# ML estimates for materials that may not exist

Calculations on glassy 76.5ZnO–17.6Bi2O3–5.9TeO2 (mol%) with ML-r2SCAN+rVV10 (remark: a learned potential made the glass) yield a density of 6.85 g/cm³.
With ML-RPBE, we obtain for the (111) face of Mn3Ti3O11 (space group Pn-3, #201) an adsorption energy of H by RPBE of -1.09 eV.
Calculations on Be2TeS (space group Cm) with ML-HSE06 yield an electronic permittivity of 5.91.
With ML-r2SCAN+rVV10, we obtain for the (101) face of AcNaOTe (space group P4/nmm, #129) a surface energy of 0.73 J/m2.
With ML-r2SCAN+D3, we obtain for glassy Ga20As12S68 (remark: a learned potential made the glass) an estimated gap without tail states of 1.78 eV.
Calculations on NiV5P6O24 (space group P1, #1) with ML-r2SCAN+U (remark: without LO-TO splitting) yield a top optical phonon of 1187 cm-1.
Calculations on Ba3P2Se8 (space group P2_1/c, #14) with ML-r2SCAN+rVV10 yield an estimated band gap of 1.38 eV.
With ML-r²SCAN, we obtain for YEuO3 (space group Pnma, #62) a bulk modulus of 146 GPa.
Calculations on Cu(001) deposited on LaOBr(001) with ML-r2SCAN+rVV10 with HSE06 band edges yield an electron barrier of 1.31 eV.
With ML-r²SCAN, we obtain for PdCa4Sn (space group P2_1/m, #11) an energy of formation of -0.58 eV/atom.
Calculations on GaNbOs2 (space group Fm-3m, #225) with ML-r²SCAN yield a plasma frequency of 1.50 eV.
With ML-B3LYP, we obtain for Ti3YSr6N9 (space group P2/m, #10) an electronic permittivity of 5.41.
Calculations on the (100) surface of La3IrC4 (space group C2/m) with ML-r2SCAN+rVV10 yield a surface energy of 1.25 J/m2.
Calculations on glassy 83Al2O3–17In2O3 (mol%) with ML-r2SCAN+rVV10 (remark: a learned potential made the glass) yield a Young's modulus of 150 GPa.
Calculations on the (001) surface of Ba4As2O (space group I4/mmm) with ML-r²SCAN yield an ionization energy of 2.77 eV.
Calculations on the ML MoSi2N4/Co(10-10) interface with ML-r2SCAN+rVV10 yield a unrelaxed work of separation of 0.55 J/m².